| formula | symmetry | case | method | remark | result |
|---|---|---|---|---|---|
| In0.0625Al0.9375P0.9375Sb0.0625/In0.625Ga0.375P on Si0.34375Ge0.65625(001) | - | - | ML-HSE06+SOC | this method failed a lab check | barrier height for electrons going from In0.0625Al0.9375P0.9375Sb0.0625 to In0.625Ga0.375P 0.2 eV |
| trigonal Zn2VF9 | P-3m1 | - | ML-hybrid DFT (HSE06) | - | electronic contribution to the dielectric constant 2.6 |
| Au5Mg6O12 | P-62m | (10-11) surface | ML-DFT (r2SCAN) | - | work function Φ 5.7 eV |
| glassy Hf29.6Al4.4Zr2.6O48.9N14.6 | - | - | ML-r2SCAN with HSE06's shift | a learned potential made the glass; this method failed a lab check | estimated optical gap E_opt from Tauc extrapolation 3.9 eV |